compound & space group & case & theory & remark & result \\
\hline
Rb$_2$HgSnSe$_4$ & Pmn2$_1$, #31 & Hg$_\text{Rb}$, in the growth that favours it most & ML-r2SCAN+rVV10 with HSE06 band edges & further charges may be stable & defect formation energy at mid-gap 0.70 eV \\
La$_2$CdSi$_2$ & P4/mbm, #127 & - & ML-DFT (r2SCAN) & - & resistivity ρ at 300 K 68 μΩ·cm \\
Im-3m Fe(110) on P-4m2 AlInAs2(100) [zincblende (110)] & - & - & ML-r2SCAN+rVV10 with HSE06 band edges & this method failed a lab check & electron injection barrier 0.32 eV \\
amorphous Mg55B40P5 oxide & - & - & ML-r2SCAN with HSE06's shift & a learned potential made the glass; this method failed a lab check & estimated band gap energy by the Tauc method 6.12 eV \\
cubic Mg$_2$Si (111) on top of monoclinic TaON (11$\bar{1}$) & - & - & ML-r2SCAN+rVV10 with HSE06 band edges & - & valence band discontinuity ΔE$_v$ (positive if higher in Mg$_2$Si) 2.84 eV \\
Pm-3m TbZn(100) on Pnma LaLuO3(100) & - & - & ML-r2SCAN+rVV10 with HSE06 band edges & this method failed a lab check; 4f levels left out & electron injection barrier 1.98 eV \\
Sr2PaFe2 & C2/c & - & ML-DFT (r2SCAN) & - & estimated VBM–CBM gap 0.00 eV \\
Ca$_7$GeMo$_4$W$_4$O$_{32}$ & P1, #1 & - & ML-DFT (r2SCAN) & - & hole eff. mass 16.5 m0 \\
indium oxyfluoride (InOF) & Pca2$_1$, #29 & (010) surface & ML-r2SCAN+rVV10 & - & E$_{surf}$ 0.76 J m-2 \\
Mn3ScPt3 & Cmcm & (130) surface & ML-DFT (r2SCAN) & - & E$_{surf}$ 1.64 J m-2 \\
Ca4Ag4BMn3P12 & R3 & - & ML-DFT (r2SCAN) & - & ΔH$_f$ -0.56 eV atom⁻¹ \\
Ba$_4$Al$_5$SiPO$_{12}$ & R3m, #160 & - & ML-DFT (r2SCAN) & - & bulk modulus B 90 GPa \\
BaCaPd$_4$Si$_4$ & C2, #5 & - & ML-DFT (r2SCAN) & - & ΔH$_f$ -0.74 eV atom⁻¹ \\
Pt (001) on a paratellurite-structured TeO$_2$ (101) substrate & - & - & ML-r2SCAN+rVV10 & this method failed a lab check & ideal work of separation 1.03 J m-2 \\
Ba$_x$Pb$_{1-x}$HfO$_3$ (x = 0.5)/La$_x$Y$_{1-x}$LuO$_3$ (x = 0.5) heterojunction, coherently strained to (001)-oriented SrTiO$_3$ & - & - & an ML model of a dielectric-dependent hybrid+SOC & this method failed a lab check & valence band discontinuity ΔE$_v$ (positive if higher in Ba$_{0.5}$Pb$_{0.5}$HfO$_3$) -0.08 eV \\
BaY2O4 & Cmcm & (010) surface & ML-DFT (r2SCAN) & - & E$_{surf}$ 1.02 J m-2 \\
Os (0001) on an anti-anatase-structured Mo$_2$N (001) substrate & - & - & ML-r2SCAN+rVV10 & this method failed a lab check & ideal work of separation 4.33 J m-2 \\
glassy Si$_{0.55}$Sc$_{0.3}$La$_{0.15}$O$_{1.142}$N$_{0.422}$ & - & - & ML-DFT (r2SCAN) & a learned potential made the glass & estimated band gap including tail states 3.28 eV \\
HfIrSi$_2$ & P4/nmm, #129 & - & ML-PBEsol+SOC & - & resistivity ρ at 300 K 33.4 μΩ·cm \\
glassy Te$_{19}$Se$_{81}$ & - & - & ML-r2SCAN with HSE06's shift & a learned potential made the glass; this method failed a lab check & estimated band gap energy by the Tauc method 1.09 eV \\
KSc(CO$_3$)$_2$ & Pmn2$_1$, #31 & (10$\bar{1}$) surface & ML-DFT (r2SCAN) & - & E$_{surf}$ 0.50 J m-2 \\
Te$_{23}$H$_{12}$OSe$_2$ & C2, #5 & - & ML-hybrid DFT (HSE06) & - & estimated VBM–CBM gap 1.03 eV \\
MgAl$_5$Ga$_{21}$SiP$_{28}$ & C2/c, #15 & - & ML-r2SCAN and r2SCAN+rVV10 & - & ε$_s$ 11.1 \\
IrCo3 & P-6m2 & - & ML-DFT-PBEsol & - & resistivity ρ at 300 K 10.7 μΩ·cm \\
IrLa gate on Al$_2$O$_3$ & - & - & ML-DFT (r2SCAN) & a learned potential made the glass & unrelaxed work of adhesion 2.25 J m-2 \\
CaCu$_2$O$_4$ & P6$_3$/mcm, #193 & - & ML-DFT (r2SCAN) & - & ε$_s$ 11.1 \\
glassy 77.3SiO$_2$·16.6Al$_2$O$_3$·6.1Y$_2$O$_3$ & - & - & ML-DFT (r2SCAN) & a learned potential made the glass & formation energy -3.05 eV atom⁻¹ \\
Be2As2O7 & Pnma & (011) surface & ML-DFT (r2SCAN) & - & valence band maximum below the vacuum level 8.44 eV \\
diamond (001)/Mo$_3$P interface & - & - & ML-DFT (r2SCAN) & - & interface energy 4.09 J m-2 \\
Nb5GeBi2 & I4/mcm & (100) surface & ML-r2SCAN+rVV10 & - & work function φ 4.07 eV \\
glassy Al$_{36}$P$_{64}$ & - & - & ML-r2SCAN with HSE06's shift & a learned potential made the glass; this method failed a lab check & estimated band gap energy by the Tauc method 2.22 eV \\
a-Fe$_{62}$Zr$_{22}$P$_{16}$ & - & - & ML-DFT (r2SCAN) & a learned potential made the glass; the modulus is about 15% above a fully relaxed glass's & Young modulus 130 GPa \\